Estimates for ideal, clean interfaces

We ran surrogate r2SCAN+rVV10 on Pm-3m TiRu(110) on I4/mmm NbPd3(112) and found that its work of separation is 4.57 J/m². When Fd-3m NdMg2(110) on I4/mcm Ba3SiO5(112) is calculated with surrogate r2SCAN+rVV10 (remark: this method failed a lab check: work of separation), the work of separation is 0.97 J/m². When tetragonal ZrS(001) on top of hexagonal ZnS(10-10) is calculated with surrogate r2SCAN+rVV10 (remark: this method failed a lab check: work of separation), the work of separation is 0.52 J/m². We ran surrogate r2SCAN+rVV10 on P-3m1 Ta2C(01-11) on Fm-3m GdSb(100) and found that its work of separation is 2.38 J/m². We ran surrogate r2SCAN+rVV10 on cubic Au(110) on top of hexagonal LaCu2(10-11) and found that its work of separation is 2.94 J/m². When orthorhombic WTe2(001) on top of hexagonal Pd2Si(10-10) is calculated with surrogate r2SCAN+rVV10, the work of separation is 1.31 J/m². We ran surrogate r2SCAN+rVV10 on cubic TmMg(100) on top of hexagonal YB2(11-20) and found that its work of separation is 2.69 J/m². When Sb(0001) in contact with V-terminated V3Si(001) is calculated with surrogate r2SCAN+rVV10 (remark: this method has passed no lab check, and failed one on pairs that react), the work of separation is 2.2 J/m². We ran surrogate r2SCAN+rVV10 on hexagonal LaCu2(0001) on top of hexagonal Ti3AlC2(0001) and found that its work of separation is 3.85 J/m². We ran surrogate r2SCAN+rVV10 on rhombohedral LaAlO3(01-12) on top of orthorhombic NdScO3(100) and found that its work of separation is 1.63 J/m². We ran surrogate r2SCAN+rVV10 on tetragonal TaP(101) on top of hexagonal Sc5Ge3(10-10) and found that its work of separation is 3.27 J/m². We ran surrogate r2SCAN+rVV10 on cubic Fe4N(111) on top of cubic Nb(111) and found that its work of separation is 4.39 J/m². When cubic Ni3Ge(110) on top of hexagonal FeSn(20-21) is calculated with surrogate r2SCAN+rVV10, the work of separation is 3.25 J/m². We ran surrogate r2SCAN+rVV10 on cubic TiN(100) on top of orthorhombic BaCu4S3(010) (remark: this method failed a lab check: work of separation) and found that its work of separation is 0.59 J/m². We ran surrogate r2SCAN+rVV10 on Pm-3m SrTl(110) on P63/mmc Mg3BN3(10-10) (remark: this method failed a lab check: work of separation) and found that its work of separation is 1.14 J/m². We ran surrogate r2SCAN+rVV10 on Ce(001) on C-ended Ti3AlC(001) (antiperovskite structure) (remark: this method has passed no lab check, and failed one on pairs that react) and found that its work of separation is 2.52 J/m². When orthorhombic TaIrTe4(001) on top of rhombohedral Bi2GeTe4(0001) is calculated with surrogate r2SCAN+rVV10 (remark: this method failed a lab check: work of separation), the work of separation is 0.26 J/m². We ran surrogate r2SCAN+rVV10 on P-6m2 MoC(10-10) on Pm-3m AuZn(100) and found that its work of separation is 2.97 J/m². We ran surrogate r2SCAN+rVV10 on tetragonal YSi2(001) on top of cubic GaN(110) (remark: this method failed a lab check: work of separation) and found that its work of separation is 1.72 J/m². We ran surrogate r2SCAN+rVV10 on cubic LaTe(100) on top of tetragonal InGaSb2(001) [zincblende (100)] (remark: this method failed a lab check: work of separation) and found that its work of separation is 1.34 J/m². When Pm-3m BaNbO3(100) on P4/mmm MnPt(101) is calculated with surrogate r2SCAN+rVV10, the work of separation is 1.98 J/m². When Sc(0001) in contact with YVO4(100) is calculated with surrogate r2SCAN+rVV10 (remark: this method failed a lab check: a work of adhesion's change between two substrates), the work of separation is 2.99 J/m². When Pm-3m ThRh3(110) on P4/mmm CuAu(001) is calculated with surrogate r2SCAN+rVV10, the work of separation is 4.16 J/m². When tetragonal Cs2HgO2(101) on top of cubic Mg2Si(111) is calculated with surrogate r2SCAN+rVV10, the work of separation is 0.9 J/m².